According to ML-RPBE, a (102)-oriented surface of CoAgGa$_2$ (P4/mmm, #123) has a RPBE adsorption energy of N of 0.79 eV.
At the ML-r²SCAN level, Cu$_{11}$ZnGa$_4$ (Pm$\bar{3}$m, #221) shows a ħω_p of 8.28 eV.
At the ML-r²SCAN, quasi-harmonic to first order level, LaV$_2$B$_6$ (Immm, #71) shows an average linear CTE at 300 K (r2SCAN) of 6.1 10⁻⁶/K.
At the ML-r²SCAN+rVV10 level, a-Ni$_{58}$B$_{37}$H$_5$ (mass density 3.063 g cm⁻³) (remark: a learned potential made the glass) shows a modulus of elasticity of 344 GPa.
According to an ML model of the study of a defect (r²SCAN+rVV10, against HSE06's band edges), a germanium substitutional on bismuth (Ge$_{Bi}$) in dibismuth triselenide (Pnma, #62) (remark: further charges may be stable) has a defect formation energy at mid-gap under the most favorable growth conditions of 0.59 eV.
At the ML-r²SCAN level, TiZn2 on AlAs(001) shows an interfacial energy per unit area (γ$_{int}$) of 0.72 J/m².
At the ML-r²SCAN+rVV10 level, amorphous Mo50B35Ti15 at 3.259 g/cm³ (remark: a learned potential made the glass) shows a modulus of elasticity of 422 GPa.
At the ML-HSE06 level, (H$_3$O)Br·H$_2$O (P2$_1$/c, #14) shows an estimated band-gap energy of 5.73 eV.
At the ML-r²SCAN level, ScIn$_{23}$Al$_8$P$_{32}$ (P$\bar{4}$2m, #111) shows a r2SCAN high-frequency relative permittivity of 8.8.
According to ML-RPBE, a (001)-oriented surface of Zn$_5$Pd$_7$ (C2/m, #12) has a RPBE adsorption energy of H of -0.15 eV.
At the ML-r²SCAN level, CaPdF6 (P3121) shows a static k value of 5.16.
According to ML-r²SCAN, the Sc impurity in Cu at T = 450 K has a grain-boundary segregation free energy ΔG$_{seg}$ of -0.86 eV.
According to ML-r²SCAN, K$_3$RbTiO$_2$F$_4$ (Cm, #8) has a r2SCAN high-frequency relative permittivity of 2.33.
At the ML-HSE06 level, a chromium substitutional on magnesium (Cr$_{Mg}$) in magnesium tellurite molybdate (P2$_1$2$_1$2, #18) (remark: further charges may be stable) shows a (0/1+) CTL above the VBM of 3.57 eV.
At the ML-HSE06 level, interstitial H in Li2CN2 (I4/mmm) (remark: further charges may be stable) shows a (1-/0) CTL above the VBM of 3.07 eV.
At the ML-r²SCAN level, La6UZn3N10 (P3) shows a static k value of 31.8.
According to ML-HSE06 with spin–orbit coupling, GaAs0.125Sb0.875/CdS0.8125Se0.1875 on Zn0.5625Mg0.4375Se(001) (remark: this method failed a lab check) has a valence band offset (first layer relative to the second layer) of 1.99 eV.
At the ML-r²SCAN level, a (001)-oriented surface of DyNbSi (P4/nmm, #129) shows a surface energy γ of 0.93 J/m².
According to ML-r²SCAN, amorphous Co85Ti8Zn7 oxide (remark: a learned potential made the glass) has an ε$_s$ of 14.6.
According to ML-HSE06, LaCrTe(PO4)3 (R-3) has an ε$_∞$ of 3.25.
At the ML-r²SCAN+rVV10 level, amorphous 80.2Al$_2$O$_3$-19.8BaO (mol%) (remark: a learned potential made the glass) shows a ρ of 3.45 g cm⁻³.
At the ML model of a dielectric-dependent hybrid with spin–orbit coupling level, the YInO$_3$/BaHf$_{0.75}$Ti$_{0.25}$O$_3$ interface on a (001) LaScO$_3$ substrate (remark: this method failed a lab check) shows a valence band offset (first layer relative to the second layer) of 0.33 eV.
According to ML-r²SCAN+rVV10, Fdd2 Ag2O3(110) on Ibam SiS2(110) (remark: this method failed a lab check) has a work per unit area to separate the interface into two free surfaces of 0.76 J/m².
At the ML-r²SCAN level, a (210)-oriented surface of LaMgCuGa (F$\bar{4}$3m, #216) shows a work function Φ of 3.19 eV.
At the ML-r²SCAN level, MgZr$_6$Al (P4/mmm, #123) shows a ħω_p of 2.88 eV.
At the ML model of a dielectric-dependent hybrid with spin–orbit coupling level, the SrZr$_{0.5}$Hf$_{0.5}$O$_3$/La$_{0.5}$Bi$_{0.5}$ScO$_3$ interface on a (001) SrTiO$_3$ substrate (remark: this method failed a lab check) shows a conduction band offset (second layer relative to the first layer) of -1.03 eV.
According to ML-r²SCAN+rVV10, a (110)-oriented surface of YSbCl$_8$ (P2, #3) has a surface energy γ of 0.12 J/m².
At the ML-HSE06 with spin–orbit coupling level, AlAs0.5P0.5/In0.125Ga0.875As0.625P0.375 on GaP(110) (remark: this method failed a lab check) shows a conduction band offset (second layer relative to the first layer) of 0.39 eV.
At the ML-r²SCAN level, a dilute Mn dopant in zirconium (P6/mmm, #191) shows an impurity solution energy relative to its pure element of 0.37 eV.
According to ML-r²SCAN with HSE06 band edges, an erbium substitutional on strontium (Er$_{Sr}$) in Sr$_2$Al$_2$Hf$_2$O$_9$ (Pbcn, #60) (remark: further charges may be stable; 4f levels left out) has a (0/1+) CTL above the VBM of 5.82 eV.
According to ML-r²SCAN and r²SCAN+rVV10, Tl$_3$Y$_2$AcSe$_6$ (C2/m, #12) has a static k value of 20.3.
At the ML-r²SCAN+rVV10 level, amorphous Al41Zr30La15Si14 oxynitride with 68% N (remark: a learned potential made the glass) shows a modulus of elasticity of 148 GPa.